Machine-learning estimates, not calculations

[estimated r²SCAN+rVV10] monoclinic Nb2Se (001) with a hexagonal Nb3Se4 (11-20) overlayer: work of interfacial separation = 0.61 J m-2
[estimated r²SCAN+rVV10] tetragonal YSi2 (001) with a cubic FeCo (110) overlayer: work of interfacial separation = 3.46 J m-2
[estimated r²SCAN+rVV10] orthorhombic PrScO3 (001) with an orthorhombic SrN6 (011) overlayer: work of interfacial separation = 1.25 J m-2
[estimated r²SCAN+rVV10] cubic Al (111) with an orthorhombic Cu2SnTe3 (121) overlayer: work of interfacial separation = 0.88 J m-2